According to ML-r2SCAN+D3, amorphous Ga–Ge–Te (11 at.% Ga, 12 at.% Ge and 77 at.% Te) (remark: a learned potential made the glass) has a predicted electronic gap not counting tail states of 0.9 eV.

At the ML-r2SCAN+rVV10 level, Ca18H36B8O8S2 [#2] shows a hole effective mass mh* of 4 m0.

At the ML-r2SCAN+rVV10 level, La3Bi [#221] shows an ωp of 4.5 eV.

According to ML-DFT-r2SCAN, Mg4Cd3Te7 [#216] has a direction-averaged phonon thermal conductivity of the isotopically pure crystal at 300 K from the Boltzmann transport equation with r2SCAN of 5 W/m·K.

At the ML-DFT-r2SCAN level, the (100) surface of Ag3Sn5P6 [I-43m] shows a VBM depth below vacuum of 4.8 eV.

At the ML-r2SCANh level, Co2TiBSe4 [I-4] (remark: without LO-TO splitting) shows a highest-frequency Γ mode without LO–TO splitting of 660 1/cm.

According to ML-DFT-PBEsol, CaLaCo2 [P4/mmm] has an intrinsic resistivity at 300 K of 32 uOhm cm.

At the ML-DFT-r2SCAN level, the (211) facet of CuAgGa4 [#123] shows a work function φ of 4.3 eV.

According to ML-DFT-r2SCAN, Ta2O2(S2O5)(SO3)2 [#7] has an ε_elec from r2SCAN of 3.4.

According to ML-r2SCAN+rVV10, the graphite/1L WSi2N4 contact has a work per unit area to rigidly separate the interface of 0.4 J/m2.

At the ML-DFT-r2SCAN level, Au2ScPt [P21/m] shows a formation enthalpy of -0.8 eV/atom.

According to ML-DFT-r2SCAN, Sr2Ag5ScS6 [#12] has a B0 of 60 GPa.